Estimates, from a fitted model

ML-estimated formation enthalpy [eV/atom]:
Cs3S3Sb | -1.16
SrAsS3 | -1.11
H6SPbO7 | -1.19
Al2SSi | -0.54
SnCl4 (stannic chloride) | -1.07
Zn5P3F | -0.67
SiAg5 | 0.04
Sn2La | -0.72